# Neural-network predictions for real and hypothetical materials (not simulated directly)

compound	space group	method	remark	estimated VBM–CBM gap [eV]
tetragonal CaMgO$_{2}$	P4/n, no. 85	ML-HSE06 hybrid DFT	-	4.92
tetragonal BiZnNbO$_{6}$	P$\bar{4}$2$_{1}$m, no. 113	ML-HSE06 hybrid DFT	-	1.90
monoclinic SnB$_{2}$S$_{4}$	P2$_{1}$/c, no. 14	ML-DD-r²SCANH with spin-orbit coupling	-	2.90
tetragonal CuAlSnSiP$_{4}$	I$\bar{4}$, no. 82	ML-HSE06 with spin-orbit coupling	-	1.46
As2O	Cmcm	ML-HSE06 hybrid DFT	-	0.00
monoclinic NiPd$_{6}$InTe	C2/m, no. 12	ML-HSE06 hybrid DFT	-	0.00
trigonal NiHfS$_{3}$	P$\bar{3}$1c, no. 163	ML-QSGW	-	2.12
monoclinic BaTiS$_{3}$	Cc, no. 9	ML-DD-RSH-CAM with spin-orbit coupling	-	1.38
triclinic La$_{6}$Tm$_{15}$Ru$_{2}$O$_{22}$F$_{29}$	P1, no. 1	ML-HSE06 hybrid DFT	4f levels left out	2.60
monoclinic CsNa(ClO$_{4}$)$_{2}$	P2$_{1}$/m, no. 11	ML-HSE06 hybrid DFT	-	7.99
orthorhombic Ba$_{3}$CaIn$_{2}$Sb$_{2}$N$_{8}$	P2$_{1}$2$_{1}$2$_{1}$, no. 19	ML-G0W0 with spin-orbit coupling	-	2.45
Au2PbP2	Cmcm	ML-HSE06 hybrid DFT	-	0.00
rhombohedral NdSb$_{3}$Te$_{6}$	R3m, no. 160	ML-HSE06 hybrid DFT	4f levels left out	0.72
monoclinic Ca$_{3}$InN$_{3}$	P2$_{1}$/c, no. 14	ML-HSE06 hybrid DFT	-	2.31
EuBr2F	P63/mmc	ML-HSE06 hybrid DFT	-	0.72
orthorhombic MgCd$_{2}$Te$_{3}$	Cmc2$_{1}$, no. 36	ML-HSE06 hybrid DFT	-	2.20